# Values estimated by a neural network for real and hypothetical materials (not first-principles results)

We ran ML-RPBE on the (0 0 1) facet of Pd1 Sc2 Sr1 (space group Immm) and found that its ΔE_O (RPBE) is -2.93 eV.
When the (1 1 -1) facet of ordered Ta0.5Nb0.5O2 (space group C2/m) is calculated with an ML model of the study of adsorption in HSE06+D4 (starting from r2SCAN's structures), the CO adsorption energy (HSE06+D4) is -1.31 eV.
When the (1 0 0) facet of Li1 N3 Ti2 (space group C2/m) is calculated with ML-RPBE, the DFT-RPBE OH adsorption energy is 0.60 eV.
When the (10-11) facet of B3 Lu3 N1 (space group P-3m1) is calculated with an ML model of the study of adsorption in HSE06+D4 (starting from r2SCAN's structures), the hydrogen adsorption energy E_ads at the HSE06-D4 level is -1.41 eV.
We ran ML-RPBE on the (0 1 0) facet of Ba2 K1 O6 Re1 (space group C2/c) and found that its DFT-RPBE COOH adsorption energy is -0.36 eV.
When the (2 1 1) facet of Cu1 O4 Sc2 (space group Fd-3m) is calculated with ML-RPBE, the ΔE_H (RPBE) is -1.32 eV.
We ran ML-RPBE on the (1 1 0) facet of Co4 Ge3 Se5 (space group Pca21) and found that its ΔE_S (RPBE) is -0.19 eV.
When the (1 0 0) facet of In2 P7 Sb1 Si3 Zn3 (space group P-1) is calculated with an ML model of the study of adsorption in HSE06 (starting from r2SCAN's structures), the oxygen adsorption energy calculated with the HSE06 hybrid functional is -0.03 eV.
When the (210) surface of YCu9Zn2 (space group I41/amd) is calculated with an ML model of the study of adsorption in HSE06 (starting from r2SCAN's structures), the hydrogen adsorption energy calculated with the HSE06 hybrid functional is -0.54 eV.
When the (0 0 1) facet of Al12 Ba8 In14 Pd13 Te7 (space group I4mm) is calculated with ML-RPBE, the ΔE_H (RPBE) is 0.23 eV.
When the (1 0 1) facet of As3 Cu11 (space group Amm2) is calculated with ML-RPBE, the ΔE_H (RPBE) is -0.26 eV.
We ran ML-RPBE on the (2-1-12) facet of Se3 Si2 (space group P-31c) and found that its ΔE_O (RPBE) is 0.59 eV.
We ran ML-RPBE on the (1 0 1) facet of In1 Ru2 Sb5 (space group P4/mmm) and found that its ΔE_N (RPBE) is 0.90 eV.
We ran an ML model of the study of adsorption in HSE06 (starting from r2SCAN+rVV10's structures) on the (0 0 1) facet of Cs2 Cu2 S4 Th1 (space group C2/m) and found that its sulfur adsorption energy calculated with the HSE06 hybrid functional is 0.06 eV.
When the (3 3 1) facet of O1 Zn1 (space group Fm-3m) is calculated with an ML model of the study of adsorption in HSE06+D4 (starting from r2SCAN's structures), the fluorine adsorption energy E_ads at the HSE06-D4 level is 1.16 eV.
We ran an ML model of the study of adsorption in HSE06+D4 (starting from r2SCAN's structures) on the (11-21) surface of TiGe2 (space group P6222) and found that its fluorine adsorption energy E_ads at the HSE06-D4 level is -1.96 eV.
When the (1 1 1) facet of antiperovskite Fe3GaC is calculated with an ML model of the study of adsorption in HSE06+D4 (starting from r2SCAN's structures), the oxygen adsorption energy E_ads at the HSE06-D4 level is -0.63 eV.
We ran ML-r²SCAN on the (100) surface of Y16CrMo15O48 (space group P-1) and found that its adsorption energy E_ads of N at the r2SCAN level is -0.69 eV.
We ran ML-r²SCAN on the (0001) facet of Al5 Tc2 (space group P63/mmc) and found that its adsorption energy E_ads of H at the r2SCAN level is -0.60 eV.
We ran ML-r²SCAN on the (1 0 0) facet of Ir2 Os1 (space group I4/mmm) and found that its energy of adsorption of CO (r²SCAN meta-GGA) is -2.41 eV.
We ran ML-RPBE on the (1 1 1) facet of Hg1 In4 Te3 (space group I-42m) and found that its ΔE_H (RPBE) is 0.51 eV.
We ran an ML model of the study of adsorption in HSE06 (starting from r2SCAN's structures) on the (1 1 0) facet of Cr1 O1 (space group Imm2) and found that its fluorine adsorption energy calculated with the HSE06 hybrid functional is -1.32 eV.
We ran ML-r²SCAN on the (100) surface of AgPS (space group Pnma) and found that its adsorption energy E_ads of O at the r2SCAN level is 1.64 eV.
When the (10-11) surface of Ti2InN (space group P63/mmc) is calculated with an ML model of the study of adsorption in HSE06 (starting from r2SCAN's structures), the OH adsorption energy (HSE06) is -1.96 eV.